Surrogate-model predictions

At the surrogate r2SCAN+rVV10 level, K(110) on a PtCoO$_{2}$(0001) substrate shows a work of separation of 2.78 J/m².
According to surrogate r2SCAN+rVV10, TmIn$_{3}$(110) on a ZrS$_{3}$(001) substrate (remark: this method failed a lab check: work of separation) has a work of separation of 1.43 J/m².